Machine-learning estimates, not calculations

ML-estimated r2SCAN+rVV10 predicts that Pnna GeAsSe(001) on Pnma NdBO3(101) has a W_sep of 0.35 J/m^2.
ML-estimated r2SCAN+rVV10 predicts that Fddd Sc2Se3(001) on Fm-3m Na2O(110) has a W_sep of 1.64 J/m^2.
ML-estimated r2SCAN+rVV10 gives R-3m NaInS2(10-14) on Fddd Sc2Se3(001) a W_sep of 0.55 J/m^2.
ML-estimated r2SCAN+rVV10 predicts that P21/c Pd7Se2(001) on P63/mmc Ta3AlC2(0001) has a W_sep of 3.95 J/m^2.
ML-estimated r2SCAN+rVV10 gives Fd-3m HfW2(111) on P63/mmc MoS2(0001) (remark: this method failed a lab check: work of separation) a W_sep of 2.56 J/m^2.
ML-estimated r2SCAN+rVV10 predicts that Fd-3m YNi2(111) on P63/mmc K3As(0001) (remark: this method failed a lab check: work of separation) has a W_sep of 1 J/m^2.
ML-estimated r2SCAN+rVV10 predicts that Pnma TiSi(110) on P-3m1 Tm2O2S(0001) (remark: this method failed a lab check: work of separation) has a W_sep of 1.47 J/m^2.
ML-estimated r2SCAN+rVV10 predicts that the Fe(110)/VSi-ended A15-structured V3Si(001) interface (remark: this method has passed no lab check, and failed one on pairs that react) has a W_sep of 4.7 J/m^2.
ML-estimated r2SCAN+rVV10 gives P42/mnm RuO2(110) on I4/mcm Zr2Ni(110) a W_sep of 5.63 J/m^2.
ML-estimated r2SCAN+rVV10 predicts that F-43m TaRuSb(110) on R-3m RbHoSe2(10-14) has a W_sep of 1.03 J/m^2.
ML-estimated r2SCAN+rVV10 predicts that F-43m AlAs(110) on Pnma Ca2SiO4(100) has a W_sep of 0.7 J/m^2.
ML-estimated r2SCAN+rVV10 predicts that Pm-3m TmTl(100) on P63/mmc AuSn(10-10) has a W_sep of 2.51 J/m^2.